According to ML-r²SCAN with hybrid band edges, amorphous Hf0.8In0.2O1.9 on 4H-SiC (remark: a learned potential made the glass; this method failed a lab check) has a conduction band offset ΔEc (positive if lower in 4H-SiC) of -0.03 eV.
According to ML-r²SCAN+rVV10, CsRbYInCl6 (space group Cmm2) has a bulk modulus B of 16.6 GPa.
At the ML-r²SCAN with HSE06 band edges level, a Ti dopant on a Nb site (TiNb) in Mg2GaNbO6 (space group R3) (in the growth environment that most promotes this defect) (remark: further charges may be stable) shows a defect formation enthalpy with the Fermi energy at midgap of -0.23 eV.
At the ML-r²SCAN+rVV10 level, Ca4O3(OH)2 (space group P-3m1) shows a conduction-band effective mass of 0.77 mₑ.
At the ML-DFT (r2SCAN) level, PdZn on amorphous ZrO2 with 2 O/nm² between them (remark: a learned potential made the glass) shows an unrelaxed work of separation of 2.31 J/m².
At the ML model of the study of adsorption in HSE06 (starting from r²SCAN's structures) level, the (010) surface of BiTaO4 (space group Cmc21) shows a HSE06 ΔE_ads(H) of 0.67 eV.
At the ML-HSE06 with spin–orbit coupling level, a GaAs0.5Sb0.5/In0.75Ga0.25As heterostructure (substrate: GaSb(001)) (remark: this method failed a lab check) shows a conduction band offset ΔEc (positive if lower in GaAs0.5Sb0.5) of -0.43 eV.
According to ML-r²SCAN0, K2Ge3O6(O2) (space group P21/m) has an electronic contribution to the dielectric constant of 2.55.
According to ML-DFT (r2SCAN), Al in Pt at 850 K has a grain boundary segregation free energy of 0.00 eV.
According to ML-DFT (r2SCAN), the (130) surface of Rb2TiO3 (space group Cmcm) has an ionization potential (IP) of 3.94 eV.
At the ML-r²SCAN+rVV10 with HSE06 band edges level, CdTe(100) (F-43m) on ZrSiO4(110) (I41/amd) shows a valence band offset ΔEv (positive if lower in ZrSiO4) of 4.38 eV.
According to ML-DFT (r2SCAN), a neutral N-site vacancy (VN) in Nb3Ga2N (space group Pmma) (N-rich chemical potentials) has a formation energy of 2.65 eV.
At the ML-DFT (r2SCAN) level, the (102) surface of CdSc2GeSb4 (space group I-42m) shows an ionization potential (IP) of 4.74 eV.
According to ML-r²SCAN+rVV10, Hf0.62Al0.24Si0.14O0.752N0.752 glass (remark: a learned potential made the glass) has a tensile modulus of 166 GPa.
According to ML-DFT (r2SCAN), iridium containing dissolved ruthenium at 550 kelvin has a grain boundary segregation free energy of -0.08 eV.
According to ML-r²SCAN with HSE06 band edges, MnSi on GaN(000-1) (remark: this method failed a lab check) has a Schottky barrier Φn of 0.07 eV.
At the ML-DFT (r2SCAN) level, a neutral vanadium-site vacancy (v_{V}) in Zr7Be2V8Ir7 (space group C2) (V-rich chemical potentials) shows a formation energy of 2.24 eV.
At the ML-DFT (r2SCAN) level, Ag4ZrF10 (space group I4/m) shows a modulus of rigidity of 18.8 GPa.
According to ML-r²SCAN+rVV10, (Ta2O5)0.538(GeO2)0.462 glass (remark: a learned potential made the glass) has a mass per unit volume of 6.48 g/cm³.
At the ML-r²SCAN+rVV10 with HSE06 band edges level, Co(0001) in contact with Sr-ended SrHfO3(010) shows a Schottky barrier Φn of 2.30 eV.
According to ML-HSE06 with spin–orbit coupling, an AlAs0.75Sb0.25/Hg0.1875Mg0.8125S heterostructure (substrate: InP(001)) (remark: this method failed a lab check) has a valence band offset ΔEv (positive if lower in Hg0.1875Mg0.8125S) of 1.73 eV.
According to ML-r²SCAN+rVV10, Ag2F(10-10) (P-3m1) on top of Te(10-10) (P3121), lattice match 2 (remark: this method failed a lab check) has a work of separation W_sep of 0.72 J/m².
At the ML-HSE06 with spin–orbit coupling level, an In0.3125Ga0.6875Sb/Al0.4375Ga0.5625Sb heterostructure (substrate: InAs0.8125Sb0.1875(001)) (remark: this method failed a lab check) shows a valence band offset ΔEv (positive if lower in Al0.4375Ga0.5625Sb) of 0.25 eV.
According to ML-r²SCAN with HSE06 band edges, a K-site vacancy (VK) in KMgP3Se9 (space group P-6c2) (in the growth environment that most promotes this defect) (remark: further charges may be stable) has a defect formation enthalpy with the Fermi energy at midgap of 0.27 eV.
According to ML-DFT (r2SCAN), Hf0.41Ga0.38B0.21O0.65N0.704 glass (remark: a learned potential made the glass) has an εs of 16.4.
According to ML-DFT (r2SCAN), RaTiO3 (space group Pm-3m) (temperature: 300) has a κL (avg., isotopically pure, 300 K, r2SCAN-BTE) of 5.7 W/(m K).
According to ML-r²SCAN with HSE06 band edges, a N dopant on an O site (NO) in BaSr4Au2O8 (space group I4/mmm) (in the growth environment that most promotes this defect) (remark: further charges may be stable) has a defect formation enthalpy with the Fermi energy at midgap of 4.56 eV.
At the ML-HSE06 with spin–orbit coupling level, an AlAs0.75Sb0.25/In0.9375Al0.0625P heterostructure (substrate: GaAs0.5Sb0.5(001)) (remark: this method failed a lab check) shows a conduction band offset ΔEc (positive if lower in AlAs0.75Sb0.25) of -0.35 eV.
According to ML-r²SCAN with hybrid band edges, the amorphous Nb0.6Hf0.4O1.67N0.42/Ge heterojunction (remark: a learned potential made the glass; this method failed a lab check) has a conduction band offset ΔEc (positive if lower in Ge) of 0.98 eV.
At the ML-DFT (r2SCAN) level, the (001) face of GaMoAl6 (space group P4/mmm) shows a WF of 4.31 eV.
According to ML-r²SCAN+rVV10, (Bi2O3)0.548(Ga2O3)0.191(TeO2)0.261 glass (remark: a learned potential made the glass) has a formation energy per atom (E_form) of -1.41 eV atom⁻¹.
At the ML-DFT (r2SCAN) level, LiBaVO4 (space group P31c) (remark: without LO-TO splitting) shows a highest Γ-point phonon frequency of 910 cm^-1.